A fitted model's guesses for known or invented materials

glassy La0.58Te0.42O1.71 | ML-r2SCAN+rVV10 (remark: a learned potential made the glass) | density: 5.8 g/cm³
glassy Hf0.68Y0.25Zn0.07O1.81 | ML-r2SCAN+rVV10 (remark: a learned potential made the glass) | density: 8.3 g/cm³
glassy Si0.57K0.3Na0.08Ge0.05O1.43 | ML-r2SCAN+rVV10 (remark: a learned potential made the glass) | density: 2.4 g/cm³
glassy Ta0.91Nb0.09Ox | ML-r2SCAN+rVV10 (remark: a learned potential made the glass) | density: 7.2 g/cm³
melt-quenched amorphous Ni0.64Cu0.28Si0.08 | ML-r2SCAN meta-GGA (remark: a learned potential made the glass) | density: 8.7 g/cm³
amorphous Zr72Si13Ta11Y4 oxide | ML-r2SCAN+rVV10 (remark: a learned potential made the glass) | density: 5.4 g/cm³
amorphous Si59B24Zr17 oxynitride with 7% N | ML-r2SCAN+rVV10 (remark: a learned potential made the glass) | density: 2.7 g/cm³
glassy Zn0.66Mg0.17In0.09Si0.08O1.12 | ML-r2SCAN+rVV10 (remark: a learned potential made the glass) | density: 5.0 g/cm³
glassy Zn0.5Al0.42Mg0.04Ga0.04O1.23 | ML-r2SCAN+rVV10 (remark: a learned potential made the glass) | density: 4.2 g/cm³
glassy Te0.79B0.19Hf0.02O1.9 | ML-r2SCAN+rVV10 (remark: a learned potential made the glass) | density: 5.3 g/cm³
glassy InSnGaOx (In:Sn:Ga = 56:37:7) | ML-r2SCAN+rVV10 (remark: a learned potential made the glass) | density: 6.7 g/cm³
glassy hafnium aluminum oxynitride (Hf0.85Al0.15O0.864N0.707) | ML-r2SCAN+rVV10 (remark: a learned potential made the glass) | density: 9.3 g/cm³
glassy Nb0.42Ta0.39La0.19O2.31 | ML-r2SCAN+rVV10 (remark: a learned potential made the glass) | density: 6.0 g/cm³
glassy Ta0.59Ti0.31Zr0.1O2.29 | ML-r2SCAN+rVV10 (remark: a learned potential made the glass) | density: 6.5 g/cm³
amorphous In71Sn21Mg4Se4 oxide | ML-r2SCAN+rVV10 (remark: a learned potential made the glass) | density: 6.6 g/cm³
melt-quenched amorphous Zr0.43Ni0.37Ti0.2 | ML-r2SCAN meta-GGA (remark: a learned potential made the glass) | density: 6.9 g/cm³
amorphous Ge20S59Se21 | ML-r2SCAN+rVV10 (remark: a learned potential made the glass) | density: 2.9 g/cm³
glassy Ga0.3In0.28Sn0.22Hf0.2O1.71 | ML-r2SCAN+rVV10 (remark: a learned potential made the glass) | density: 6.9 g/cm³
glassy P0.35Si0.34Ti0.31O2.17 | ML-r2SCAN+rVV10 (remark: a learned potential made the glass) | density: 2.7 g/cm³
amorphous Cu92Al8 oxide | ML-r2SCAN+rVV10 (remark: a learned potential made the glass) | density: 5.4 g/cm³
melt-quenched amorphous Ti0.48Zr0.47Hf0.05 | ML-r2SCAN meta-GGA (remark: a learned potential made the glass) | density: 6.1 g/cm³
glassy Bi0.59Si0.23Y0.18O1.62 | ML-r2SCAN+rVV10 (remark: a learned potential made the glass) | density: 6.9 g/cm³
amorphous Zr74Ti26 oxide | ML-r2SCAN+rVV10 (remark: a learned potential made the glass) | density: 5.2 g/cm³
glassy Hf0.5La0.37Y0.13O1.75 | ML-r2SCAN+rVV10 (remark: a learned potential made the glass) | density: 7.6 g/cm³